Predictions of a model fitted to DFT (not calculations).

Crystal & Symmetry & System & Functional & Remark & Defect formation enthalpy with the Fermi energy at midgap [eV] \\
\hline
ordered Cd$_{0.125}$Mg$_{0.875}$Se & F$\bar{4}$3m & V$_\text{Se}$, Δμ at the growth limit of lowest defect ΔH$_{f}$ & ML-r²SCAN with HSE06 band edges & further charges may be stable & 2.09 \\